TaNi5Te2 (I4/mmm)
functional: ML-r2SCAN
reflectance (550 nm): 56.6 %

Ba6Pt13Zn4 (Im-3m)
functional: ML-r2SCAN
reflectance (550 nm): 47.7 %

Sr3Rh2Zn9 (Immm)
functional: ML-r2SCAN
reflectance (550 nm): 60.6 %

La6In2SbAu6 (P4/nmm)
functional: ML-r2SCAN
reflectance (550 nm): 51.7 %

NpCo4B (P6/mmm)
functional: ML-r2SCAN
reflectance (550 nm): 58.6 %

Ni3As2 (P-4m2)
functional: ML-r2SCAN
reflectance (550 nm): 56.3 %

Sr4Pd3Cu (P4/mmm)
functional: ML-r2SCAN
reflectance (550 nm): 56.6 %

Ru5AuPt6 (Immm)
functional: ML-r2SCAN
reflectance (550 nm): 76.0 %

ErOsS2 (Pnma)
functional: ML-r2SCAN
reflectance (550 nm): 38.2 %

TaB2 (I41/amd)
functional: ML-r2SCAN
reflectance (550 nm): 75.5 %

BaPb6Rh (P4/mmm)
functional: ML-r2SCAN
reflectance (550 nm): 62.3 %

Sc3Ni2In4 (P-6)
functional: ML-r2SCAN
reflectance (550 nm): 53.5 %

Sc3Cu2Ga (Cmmm)
functional: ML-r2SCAN
reflectance (550 nm): 43.9 %

GaCoNi9Rh8 (Cccm)
functional: ML-r2SCAN
reflectance (550 nm): 68.8 %

YbCaGd2Te4 (P2/m)
functional: ML-r²SCAN+rVV10
reflectance (550 nm): 15.4 %

Ca2Ni12Si7 (P-6)
functional: ML-r2SCAN
reflectance (550 nm): 53.5 %

ZrNi2 (P6/mmm)
functional: ML-r2SCAN
reflectance (550 nm): 60.0 %

Ca2Ir4ZnGa3 (P-4m2)
functional: ML-r2SCAN
reflectance (550 nm): 57.8 %

Zr3Co2CuZnGa2 (Amm2)
functional: ML-r2SCAN
reflectance (550 nm): 57.1 %

Tb6ScMg22 (Fm-3m)
functional: ML-r2SCAN
reflectance (550 nm): 63.6 %

Ba2Pt2Ti (C2/c)
functional: ML-r²SCAN+rVV10
reflectance (550 nm): 47.9 %

Sr2Ni5Si4 (Cmce)
functional: ML-r2SCAN
reflectance (550 nm): 48.9 %

HfIr3Ga2 (P4/m)
functional: ML-r2SCAN
reflectance (550 nm): 48.5 %

NiRu2Ga3 (P4/mmm)
functional: ML-r2SCAN
reflectance (550 nm): 44.7 %